Estimates from a network trained on simulations for known or invented materials:

Formula & Symmetry & System & Method & Remark & Result \\
\hline
Ge1 S7 Se1 Ta3 & C2/m & - & ML-r2SCAN+rVV10 & - & plasma energy 2.23 eV \\
MgGeO3 & Cmcm & Ti on Mg's site & ML-r2SCAN with HSE06 band edges & further charges may be stable & (+/0) charge transition level above the VBM 4.24 eV \\
Ga2 O1 Ru1 S2 & P2$_1$/c & - & ML-HSE06 & - & predicted E$_{gap}$ 0.72 eV \\
C1 Nb2 O24 P7 & P$\bar{1}$ & - & ML-r²SCAN & - & total (electronic + ionic) dielectric constant 7.8 \\